Machine-learning estimates, not calculations

Calculations on a defect pair of a Li substitutional on Hf and a Nb substitutional on Hf in monoclinic HfO2 (P21/c, monoclinic) with surrogate HSE06 (remark: shallow levels aren't counted) yield an ε(+/0) − Ev of 0.92 eV.
With ML-HSE06, we obtain for a defect pair of a B substitutional on C and vanadium at an interstitial site in 4H-SiC (remark: shallow levels aren't counted) an ε(+/0) − Ev of 2.11 eV.